README: all listed values are machine-learned estimates of what the stated method would give and should not be cited as calculations or measurements. Some random noise has been added.

The table lists the surrogate r2SCAN solute segregation energy (energy with the dopant at its preferred interface site less that with it in the semiconductor) for a single Pd interstitial at the interface of Si(110) with an overlayer of NiP$_{3}$ (relaxed from COD 1526484) (remark: an idealized interface) as -1.4 eV.
Q: What is the surrogate r2SCAN+rVV10 work of separation for the Pd(111)/ZnO(10$\bar{1}$0) interface with Mn at an areal density of 13.9 nm^-2 (remark: this method failed a lab check: a work of adhesion's change between two substrates)? A: 2.7 J/m2.
The value we adopt for the surrogate HSE06 attachment energy (one extra neutral interstitial joining a neutral cluster, positive if bound) of the Mo_i defect added to the dopant-decorated vacancy PV in diamond-cubic Ge (Fd-3m) is about 3.60 eV.
For a single Cr interstitial held at a vacant site bordered by one P in substitutional positions in diamond-cubic Ge (Fd-3m) (remark: all defects neutral), we find the surrogate HSE06 incremental interstitial binding energy to be 3.6 eV.
[surrogate r2SCAN+rVV10] The work of separation (relaxed separated slabs minus the joined interface, per unit area, with the impurity on its preferred side) for Au(001) bonded to Al-terminated Nb$_{2}$AlC(0001) with 5.0e14 N atoms per square centimetre in between (remark: this method has passed no lab check, and failed one on pairs that react) is about 3.0 J/m2.
The surrogate HSE06 functional places the binding energy Eb (neutral defects, positive if bound) for a defect pair of a Si-for-O substitution and an interstitial Ta atom in rutile (TiO2) at about -0.4 eV.
We report the surrogate HSE06 pairing energy for neutral defects (positive if bound) for a substitutional Cr dopant paired with an interstitial Sc atom in Si as about 1.9 eV.
If surrogate HSE06 is used for a monovacancy with one As and three Be substituted in its first shell in silicon-I, the resulting overall cluster binding energy (all species neutral, positive when more stable than the fully separated parts) is 6.1 eV.
In the case of substitutional N at the plane of contact between Ti and SiGe(110) (remark: an idealized interface), the interface segregation energy (referenced to the dopant inside the semiconductor, negative if the best interface site attracts it) from surrogate r2SCAN is about -3.2 eV.
The short answer is that the surrogate HSE06 binding energy (positive if they attract) (between neutral defects) for Cᵢ–Sᵢ in alpha-quartz SiO₂ is 2.04 eV.
The surrogate HSE06 prediction for the cumulative binding energy of the vacancy-centred MgSeV cluster in diamond-cubic Ge (remark: all defects neutral) is 4.2 eV.
Density functional theory with surrogate r2SCAN puts the relaxed separation work (lower of the values for leaving the impurity on the film or on the substrate) for the interface between Ta(110) and LiYF$_{4}$(101) containing 7.7e14 atoms/cm² of F (remark: not checked against measurements) at about 0.6 J/m2.
For an Au–Ni defect pair (Au_Ge–Ni_i) in zinc blende GeSi (an ordered alloy), the binding energy (positive if they attract) (between neutral defects) expected from surrogate HSE06 is 1.73 eV.
Note that the surrogate r2SCAN interface segregation energy (referenced to the dopant inside the semiconductor, negative if the best interface site attracts it) for substitutional S at the plane of contact between Mo (bcc) and Si(111) (remark: an idealized interface) is -2.69 eV.
